Machine-learning estimates, not calculations

film of LaBi(100) (Fm-3m) on Ba<sub>2</sub>ZnAs<sub>2</sub>(010) (Ibam)
functional: ML-estimated r²SCAN+rVV10
remark: this method failed a lab check: work of separation
work of separation: 0.9 J/m²